| Crystal | Space group | Theory | Remark | Result |
|---|---|---|---|---|
| 1L molybdenum ditelluride with a gallium oxide overlayer | - | ML-r2SCAN with hybrid band edges | a learned potential made the glass; this method failed a lab check | electron tunneling barrier -0.42 eV |
| zinc sulfide (110) with an AuCu3 overlayer | - | ML-r2SCAN meta-GGA | - | interfacial energy σ 1.12 J m⁻² |
| In0.4375Ga0.5625As0.4375Sb0.5625/indium arsenide heterostructure on Al0.625Ga0.375Sb(001) | - | ML-HSE06 with spin–orbit coupling | this method failed a lab check | hole barrier from In0.4375Ga0.5625As0.4375Sb0.5625 into InAs 0.37 eV |
| Sc4NbC4 | #87 | ML-DFT (PBEsol) | - | predicted energy gap 0.00 eV |
| Zr6As2N | C2/m | ML-r2SCAN meta-GGA | - | unscreened plasma frequency 2.92 eV |
| cubic KHgF3(110)/tetragonal Ag2BaGeS4(100) | - | ML-r2SCAN+rVV10 with HSE06 band edges | - | hole barrier from KHgF3 into Ag2BaGeS4 -1.84 eV |
| BaGe0.25Hf0.75O3/lead metastannate heterostructure on BaHf0.25Sn0.75O3(001) | - | an ML model of a dielectric-dependent hybrid with spin–orbit coupling | this method failed a lab check | hole barrier from BaHf0.75Ge0.25O3 into PbSnO3 -0.70 eV |
| FrCuSiS3 | #12 | ML-r2SCAN+rVV10 | - | hole mass 2.56 m0 |